Estimates, from a fitted model

Datasheet — SrCo2O4
ML-estimated shear sound velocity ........ 2200 m/s